Estimates, from a fitted model

Columns: ML-estimated lattice constant c [angstroms]; ML-estimated thermal conductivity k [W m⁻¹ K⁻¹]; ML-estimated Debye temperature [K]; ML-estimated energy of formation [eV/atom]
MoSi1.5Sn0.5 (I4/mmm): 9.0 19 601 -0.33
tetragonal zirconium magnesium hydride (Zr0.9Mg0.1H2) (I4/mmm): 6.4 22 412 -0.55
rhombohedral H2PbIr2O (R-3m): 10.4 11 226 -0.35
hexagonal intermetallic YCr6Sn6 (P6/mmm): 8.9 3.0 344 -0.13
hexagonal lanthanum aluminum zinc telluride (La3AlZnTe7) (P63): 7.0 0.72 189 -1.36
hexagonal intermetallic Ag1.45Ga1.55 (P-62m): 5.9 49 238 -0.04
Ti5Sn5Pb (P-6m2): 6.1 3.3 308 -0.40
tetragonal strontium praseodymium manganese sulfide (SrPr2MnS5) (I4/mcm): 13.0 1.2 268 -2.07
rhombohedral gadolinium thallium selenide (GdTlSe2) (R-3m): 23.6 1.0 177 -1.51
Li2Ca6Cr2Ru2O17 (P63/mmc): 14.0 2.1 459 -2.42
tetragonal intermetallic Nb5Sn3 (I4/mcm): 6.2 7.8 314 -0.27
tetragonal intermetallic YCu7.75Ga4.25 (I4/mmm): 7.7 30 348 -0.25
Ba2NbSO6 (P63/mmc): 11.8 1.4 326 -2.77
trigonal hafnium aluminum carbide (HfAl4C4) (P-3m1): 24.3 10 648 -0.48
trigonal CeGeBO5 (P31): 6.7 3.5 510 -2.89
tetragonal cobalt holmium nitride (CoHoN) (P42/mmc): 6.4 4.2 376 -1.13
Er3Tl2 (I4/mcm): 7.9 4.4 167 -0.45
rhombohedral strontium iridium cadmium sulfide (Sr3IrCdS6) (R-3c): 12.5 1.0 259 -1.52
tetragonal copper strontium molybdenum oxide (Cu0.68Sr0.32MoO4) (I41/a): 10.3 2.2 360 -1.92
rhombohedral TaB2C (R-3m): 16.1 61 703 -0.47
hexagonal intermetallic HoZn5 (P6/mmm): 4.23 34 351 -0.35
tetragonal copper ruthenium oxide (CuRu2O4) (I41/amd): 8.8 6.1 375 -0.98
BaNaSe (P-62m): 8.1 2.5 195 -1.51
hexagonal lanthanum strontium lithium phosphide (La2Sr3Li9P7) (P-6): 7.3 2.1 412 -1.10